formula	space group	system	method	remark	(0/-) defect level above the top of the valence band [eV]
Ga2InTlP4	P6_3	P antisite on the Tl site	ML-DD-RSH-CAM	further charges may be stable	1.57
SbAsTe2S	R3m	As vacancy	ML-HSE06	further charges may be stable	0.00
Ba3In2P4	C2/c	K on Ba's site	ML-DD-RSH-CAM	further charges may be stable	0.01
Hf2CaBa2Cs6I16	R-3	substitutional O impurity at the I site	ML-HSE06	further charges may be stable	0.75
Sr3P6O6N8	P-3	substitutional C impurity at the N site	ML-HSE06	further charges may be stable	1.37
Be2TeS	I-42d	substitutional Li impurity at the Be site	ML-DD-RSH-CAM	further charges may be stable	0.63
β-silicon triboride	-	substitutional Ga impurity at the Si site	ML-DD-RSH-CAM	further charges may be stable	1.06
CdAg2GeS4	Pc	Ag vacancy defect	ML-r²SCAN+rVV10 with HSE06 band edges	further charges may be stable	0.13
SnBa2SbP	P2_1/m	substitutional Mn impurity at the Sn site	ML-DD-RSH-CAM	further charges may be stable	0.34
Al7TbN8	R3m	interstitial N	ML-r²SCAN with HSE06 band edges	further charges may be stable; 4f levels left out	2.30
SnSr2	Pnma	substitutional Li impurity at the Sr site	ML-r²SCAN with HSE06 band edges	further charges may be stable	0.00
yttrium carbodiimide	C2/m	Rh interstitial defect	ML-HSE06	further charges may be stable	2.61
AgP15	P-1	substitutional N impurity at the P site	ML-HSE06	further charges may be stable	1.52
magnesium tantalate	Pm-3	substitutional Cr impurity at the Ta site	ML-HSE06	further charges may be stable	1.21
Au3Ga3NbMn3S10	R3	Nb antisite on the Mn site	ML-DD-RSH-CAM	further charges may be stable	1.83
GaMg2AgSe4	I-42m	Ag vacancy defect	ML-r²SCAN+rVV10 with HSE06 band edges	further charges may be stable	0.40
wurtzite-stannite HgCu2SiSe4	-	substitutional N impurity at the Se site	ML-r²SCAN with HSE06 band edges	further charges may be stable	0.11
InGeS3	R-3	Ge vacancy defect	ML-r²SCAN with HSE06 band edges	further charges may be stable	1.51
Na2SiP2	Ibam	P vacancy	ML-HSE06	further charges may be stable	1.40
Li4Ca2MgSi2N6	C2/m	Zn on Si's site	ML-DD-RSH-CAM	further charges may be stable	1.45
Ag3NbS4	P-43m	interstitial S	ML-HSE06	further charges may be stable	2.08
yttrium orthosilicate	C2/c	substitutional U impurity at the Y site	ML-HSE06	further charges may be stable	5.91
Sm2HfS5	Pnma	Sm vacancy	ML-HSE06	further charges may be stable; 4f levels left out	0.55
MgCu2SiSe2S2	Fmm2	substitutional Zr impurity at the Si site	ML-r²SCAN with HSE06 band edges	further charges may be stable	2.12